Neural-network predictions for materials that may not exist:

Task: estimate the ML-DFT (r2SCAN) result for PbYAlS3 (Pnma).
Answer: stiffness coefficient c44 23.4 GPa

Task: estimate the ML-DFT (r2SCAN) result for Ca3AsN (#221).
Answer: stiffness coefficient c44 54.3 GPa

Task: estimate the ML-DFT (r2SCAN) result for RhMo6Ge (#200).
Answer: stiffness coefficient c44 99.4 GPa

Task: estimate the ML-DFT (r2SCAN) result for RuMgLaBaO6 (#7).
Answer: stiffness coefficient c44 81.7 GPa